Estimates for ideal, clean interfaces

When Pm-3m TmAu(111) on I4/mcm Hf2Si(101) is calculated with ML-estimated r²SCAN+rVV10, the ideal work of separation is 2.93 J/m2.
When Ti(0001) on TiN(110) (rock salt structure) is calculated with ML-estimated r²SCAN+rVV10 (remark: this method has passed no lab check, and failed one on pairs that react), the ideal work of separation is 4.6 J/m2.